Machine-learning estimates

Q: What does ML-r2SCAN give for SmBO3 in C2/c?
A: The formation energy per atom is -3.34 eV/atom.

Q: What does ML-r²SCAN+rVV10 give for B₁₅H₁₄N₂ in No. 43?
A: The CBM effective mass is 6.9 m_0.